# Neural-network predictions for known or invented materials (not first-principles results)

ML-DFT (r2SCAN) run on Pt₂ScSr (Pmn2₁) finished: resistivity times mean free path along best axis = 17 ×10⁻¹⁶ Ω m²
ML-DFT (r2SCAN) run on RhCaGe (P4/nmm) finished: resistivity times mean free path along best axis = 16 ×10⁻¹⁶ Ω m²